Estimated by a model fitted to DFT

With ML-estimated r²SCAN+rVV10, we obtain for monoclinic Ta<sub>2</sub>Se<sub>3</sub>(10-1)/delafossite PtCoO<sub>2</sub>(01-12) a separation work of 0.72 J m⁻².
Calculations on I4/mcm Mo5Ge3(100) on P42/mnm MgTa2O6(101) with ML-estimated r²SCAN+rVV10 (remark: this method failed a lab check: work of separation) yield a separation work of 1.88 J m⁻².
Calculations on tetragonal CoPt(001)/rhombohedral RbSmO<sub>2</sub>(10-11) with ML-estimated r²SCAN+rVV10 (remark: this method failed a lab check: work of separation) yield a separation work of 0.89 J m⁻².
With ML-estimated r²SCAN+rVV10, we obtain for P63/mmc NiSb(10-10) on P63/mmc V2AlC(0001) a separation work of 3.04 J m⁻².